Q: What does ML-DFT-r2SCAN give for Al8CuGa2 (space group C2/m)?
A: The states at Fermi level with spin-orbit coupling is 0.34 per eV per atom.